Surrogate-model predictions

With ML-hybrid DFT (HSE06), we obtain for the complex formed by a vanadium interstitial defect and an Al-on-Ge substitution in rutile germanium(IV) oxide (remark: shallow levels aren't counted) a (+2/+1) defect level above the top of the valence band of 2.4 eV.
Calculations on As on O's site next to interstitial F in monoclinic ZrO2 (P21/c) with surrogate hybrid DFT (HSE06) (remark: shallow levels aren't counted) yield a (+4/+2) defect level above the top of the valence band of 1.99 eV.
With surrogate hybrid DFT (HSE06), we obtain for the Nb-Al pair (Nb_{Al}–Al_{O}) in alpha-aluminum(III) oxide (remark: shallow levels aren't counted) a (0/-1) defect level above the top of the valence band of 5.7 eV.
With ML-estimated hybrid DFT (HSE06), we obtain for the Zn-Al pair (Zn_{Si}–Al_{Si}) in beta-trisilicon tetranitride (remark: shallow levels aren't counted) a (0/-1) defect level above the top of the valence band of 0.61 eV.
With ML-hybrid DFT (HSE06), we obtain for C on Hf's site next to W on Hf's site in monoclinic HfO2 (P21/c) (remark: shallow levels aren't counted) a (-1/-2) defect level above the top of the valence band of 4.28 eV.
With estimated hybrid DFT (HSE06), we obtain for the Co-vacancy pair (Co_{i}–V_{Si}) in diamond cubic elemental silicon (remark: shallow levels aren't counted) a (-1/-2) defect level above the top of the valence band of 1.11 eV.
With ML-predicted hybrid DFT (HSE06), we obtain for the F-Ca pair (F_{i}–Ca_{Sr}) in tetragonal strontium titanium trioxide (remark: shallow levels aren't counted) a (0/-1) defect level above the top of the valence band of 0.72 eV.
With ML-estimated hybrid DFT (HSE06), we obtain for Lu on In's site next to interstitial O in bixbyite In2O3 (Ia-3) (remark: shallow levels aren't counted) a (+2/+1) defect level above the top of the valence band of 0.65 eV.
Calculations on the Li-Be pair (Li_{B}–Be_{B}) in boron nitride (BN) (F-43m) with ML-predicted hybrid DFT (HSE06) (remark: shallow levels aren't counted) yield a (+1/0) defect level above the top of the valence band of 0.15 eV.
Calculations on Ge on Ti's site next to La on Ti's site in anatase TiO2 (I41/amd) with surrogate hybrid DFT (HSE06) (remark: shallow levels aren't counted) yield a (+2/+1) defect level above the top of the valence band of 0.67 eV.
With estimated hybrid DFT (HSE06), we obtain for the vacancy-P pair (V_{Ga}–P_{Ga}) in wurtzite gallium mononitride (remark: shallow levels aren't counted) a (+1/0) defect level above the top of the valence band of 1.16 eV.
With ML-predicted hybrid DFT (HSE06), we obtain for the N-Fe pair (N_{i}–Fe_{i}) in rock-salt magnesium monoxide (remark: shallow levels aren't counted) a (+3/+2) defect level above the top of the valence band of 1.29 eV.
With surrogate hybrid DFT (HSE06), we obtain for the P-Ga pair (P_{O}–Ga_{Zn}) in indium gallium zinc oxide (InGaZnO4) (P2/m) (atomically ordered alloy) (remark: shallow levels aren't counted) a (+6/+4) defect level above the top of the valence band of 0.55 eV.
With surrogate hybrid DFT (HSE06), we obtain for the N-vacancy pair (N_{i}–V_{Al}) in 2H-aluminium nitride (remark: shallow levels aren't counted) a (-1/-2) defect level above the top of the valence band of 2.98 eV.
Calculations on the F-Ti pair (F_{i}–Ti_{Ca}) in calcium difluoride (CaF2) (Fm-3m) with estimated hybrid DFT (HSE06) (remark: shallow levels aren't counted) yield a (+2/+1) defect level above the top of the valence band of 0.61 eV.
With ML-hybrid DFT (HSE06), we obtain for the Se-Sc pair (Se_{O}–Sc_{Y}) in cubic yttrium sesquioxide (Ia-3) (remark: shallow levels aren't counted) a (0/-1) defect level above the top of the valence band of 5.34 eV.